Approximate values from a learned model for real and hypothetical materials

magnesium mercury calcium sulfide (Mg₂HgCaS₄) (I4̄) was studied in ML-DFT (r2SCAN), where its electronic permittivity by r2SCAN equals 4.4.
Within ML-r2SCAN and r2SCAN+rVV10, La₂GeBr₂ (P3̄m1) is found to have an electronic permittivity of 10.
Within ML-hybrid DFT (HSE06), calcium gallium iodide (CaGa₂I₈) (C2/m) is found to have an electronic permittivity of 3.8.
Within ML-r2SCAN and r2SCAN+rVV10, diindium pentatelluride (C2/m) is found to have an electronic permittivity of 13.
scandium beryllium aluminum carbide (ScBeAlC₂) (P3m1) was studied in ML-hybrid DFT (HSE06), where its electronic permittivity equals 9.
Within ML-DFT (r2SCAN), YAsO4 (P21/c) is found to have an electronic permittivity by r2SCAN of 3.5.
Within ML-DFT (r2SCAN), SbVO5 (P21/c) is found to have an electronic permittivity of 4.2.
SrZn₁₅Si₈O₃₂ (P1) was studied in ML-DFT (r2SCAN), where its electronic permittivity equals 3.0.